Learned estimates of DFT results for known or invented materials:

Sr6La3Mn2Ni8W3O30 (space group P-1) by ML-r²SCAN => predicted dE_g^dir/d ln V 3.5 eV